# Predictions of a model fitted to DFT for materials that may not exist (not simulated directly)

Calculations on the (0001) surface of Ta3In2B2Mo (P63/mmc) with ML-DFT-r2SCAN yield an adsorption energy of NH2 by r2SCAN of -0.98 eV.
With ML-r²SCAN with HSE06 band edges, we obtain for RhAs on CdSe(0001) (remark: this method failed a lab check) an electron barrier of 0.07 eV.
Calculations on a-Sb–Te–S (44 at.% Sb, 23 at.% Te and 33 at.% S) with ML-DFT-r2SCAN (remark: a learned potential made the glass) yield a static dielectric constant of 34.5.
With ML-DFT-r2SCAN, we obtain for a Co$_{4}$Al$_{3}$Ge(110) slab (Im$\bar{3}$m) a work function of 4.86 eV.
Calculations on 1L-MoSSe (Se side down) supported on TiSe$_{2}$ with ML-r²SCAN+rVV10 yield a unrelaxed work of separation of 0.28 J/m².
Calculations on BaMgO$_{2}$ (P3$_{1}$21) with ML-DFT-r2SCAN yield a predicted band gap of 3.83 eV.
Calculations on LaNi$_{2}$Al$_{5}$ (I4/mmm) with ML-DFT-r2SCAN yield a predicted band gap of 0.00 eV.
With ML-r²SCAN+rVV10 with HSE06 band edges, we obtain for P213 FeSi(110) on P21/m Zn3Mo2O9(001) a valence offset (film less substrate) of 2.29 eV.
Calculations on Mn in the Ag matrix (T = 650 K) with ML-DFT-r2SCAN yield a free energy of segregation to grain boundaries of -0.01 eV.
Calculations on a neutral Rh vacancy defect (Vac$_\text{Rh}$) in Sr$_{5}$MnRh$_{6}$ (Cmmm) (Rh-rich) with ML-DFT-r2SCAN yield a formation energy of 0.30 eV.
Calculations on Cu(001) on a CaSnO$_{3}$(001) (orthorhombic perovskite type) substrate with ML-r²SCAN+rVV10 with HSE06 band edges yield an electron barrier of 0.78 eV.
With ML-DFT-r2SCAN, we obtain for Sr$_{20}$Al$_{8}$Ag$_{3}$N (I4/mcm) a shear modulus of 13.8 GPa.